Surrogate-model predictions

La_C–V_C pair with charge -2 in SiC (3C) was studied in surrogate r2SCAN, where its migration barrier equals 4.9 eV. Within ML-predicted r2SCAN, S on Pt moving with a neighbouring V_Pt in Pt (space group Fm-3m) (fcc) is found to have an activation energy for migration of 0.91 eV. Within ML-estimated HSE06, a single Ca atom replacing Ge adjacent to the Si_Ge substitutional defect in rutile GeO2 (space group P42/mnm) is found to have a binding energy of the neutral pair of 0.46 eV. An empty Zn lattice site immediately neighbouring the Mg_Zn substitutional defect in ZnTe (space group F-43m) was studied in ML-predicted HSE06 (remark: shallow levels aren't counted), where its ε(0/-1) referenced to the valence band edge equals 0.34 eV. Migration of interstitial N in LaAlO3 (space group R-3c) (rhombohedral, charge -3) was studied in ML-HSE06, where its rate-limiting migration barrier equals 1.7 eV. Mobile interstitial Re with charge 0 in LiTaO3 (rhombohedral) was studied in ML-r2SCAN, where its migration barrier equals 1.24 eV. A single Fe interstitial in the first coordination shell of P on the C sublattice in diamond was studied in surrogate HSE06, where its binding energy when E_F lies at the valence band's top equals -1.76 eV. Within estimated HSE06, the nearest-neighbour pair of N at a site normally held by O and substitutional Si on the O site in polar orthorhombic HfO2 (remark: shallow levels aren't counted) is found to have a +3/+1 charge-state transition energy above the VBM of 3.03 eV. The 0 state of diffusing Au interstitials in Si2N2O (space group Cmc21) (orthorhombic) was studied in ML-r2SCAN, where its migration energy equals 0.53 eV. Within ML-predicted HSE06, Mn on Al moving with a neighbouring V_Al in charge state +1 in Al2O3 (space group R-3c) (corundum) is found to have a rate-limiting migration barrier of 2.85 eV. The nearest-neighbour pair of the S-on-Ge substitution and the O interstitial in diamond-cubic Ge (space group Fd-3m) was studied in surrogate HSE06 (remark: shallow levels aren't counted), where its thermodynamic charge transition level (+1/0) from the valence band equals 0.3 eV. Within ML-HSE06, boron on the silicon site next to sodium in place of one silicon atom in alpha-quartz SiO2 (space group P3221) is found to have a binding energy (positive if they attract) (B_Si(-1) + Na_Si(0) → B_Si–Na_Si(-1)) of 2.14 eV. Within ML-estimated r2SCAN, C migration by the vacancy mechanism in InP (space group F-43m) (zinc-blende, on P's site, paired with a vacancy of P, charge 0) is found to have a migration barrier of 2.23 eV. The Al_Ga-Cu_Ga complex in zinc-blende GaAs was studied in estimated HSE06 (remark: shallow levels aren't counted), where its transition level above valence band (-1/-2) equals 0.51 eV. Substitutional C on the O sublattice next to Ni substituting for Zr in baddeleyite (ZrO2) was studied in surrogate HSE06, where its binding energy in the neutral charge state equals 5.5 eV. Within surrogate HSE06, a Cd atom occupying a Ga site next to a Nb_Ga substitution in wurtzite GaN is found to have an energy released by the reaction Cd_Ga(-1) + Nb_Ga(+2) → Cd_Ga–Nb_Ga(+1) of 1.13 eV. Within ML-HSE06, the Ge_Ga-Be_i pair in β-Ga2O3 (space group C2/m) is found to have a binding energy for Ge_Ga(+1) + Be_i(0) → Ge_Ga–Be_i(+1) of 0.24 eV. The first-neighbour pair formed by Si at a site normally held by O and interstitial F in bixbyite In2O3 (space group Ia-3) was studied in estimated HSE06, where its neutral binding energy equals 2.28 eV. Within estimated HSE06, the first-neighbour pair formed by the Ga interstitial and H at an interstitial site in zinc-blende GaP (space group F-43m) is found to have a stabilization energy of the pair in Ga_i(+1) + H_i(+1) → Ga_i–H_i(+2) of 0.87 eV. Substitutional Ag on the Zr site complexed with vanadium at an interstitial site in zircon-type ZrSiO$_4$ was studied in estimated HSE (remark: shallow levels aren't counted), where its (2−/3−) CTL above the VBM equals 6.26 eV. Within ML-HSE06, Al substituting for B and Hf on the B sublattice side by side in BN (space group F-43m) (remark: shallow levels aren't counted) is found to have a E(0/-1) − E_VBM of 5.06 eV. Within surrogate HSE06, Ge on Mo's site next to N on S's site in molybdenite (MoS2) (space group P63/mmc) is found to have a binding energy (positive if they attract) (Fermi level at mid-gap) of -0.22 eV. Br(i) in charge state +3 in Sc2O3 (bixbyite) was studied in ML-predicted HSE06, where its long-range migration barrier equals 2.04 eV. Within ML-predicted HSE06, the Sb_Si-Se_Si complex in diamond cubic Si is found to have a binding energy for all-neutral constituents of 0.78 eV. The interstitial Mn atom carrying total charge +3 in AlN (wurtzite) was studied in ML-estimated HSE06, where its migration barrier equals 2.2 eV. Within ML-estimated HSE06, mobile interstitial Re [+1] in rock-salt MgO is found to have a long-range migration barrier of 1.41 eV. One O atom in an interstitial position and Sn at a site normally held by Ge side by side in zinc-blende SiGe (an ordered alloy) was studied in ML-HSE06, where its charge-neutral pair binding energy equals 0.02 eV. The first-neighbour pair formed by the N interstitial and the V_O defect in cuprite Cu2O was studied in ML-HSE06, where its Fermi-level-dependent binding energy at mid-gap equals 0.96 eV. Sc substituting for Zn paired with Al at a site normally held by Zn at nearest-neighbour distance in wurtzite ZnO (space group P63mc) was studied in ML-predicted HSE06, where its reaction energy gain for Al_Zn(+1) + Sc_Zn(+1) → Al_Zn–Sc_Zn(+2) equals -0.45 eV. A complex of substitutional B on the Hf sublattice and substitutional Mg on the Zr sublattice in HfZrO4 (space group Pc) (an ordered alloy) was studied in ML-HSE06, where its binding energy of the pair in charge state 0 equals 1.54 eV. Within ML-predicted r2SCAN, vacancy-mediated W diffusion in NiSi (space group Pnma) (orthorhombic, on Si's site, paired with a vacancy of Si) is found to have a rate-limiting migration barrier of 1.91 eV. Within surrogate HSE06, interstitial fluorine beside a silicon atom occupying a beryllium site in alpha-BeO is found to have a binding energy of the neutral pair of 5.09 eV.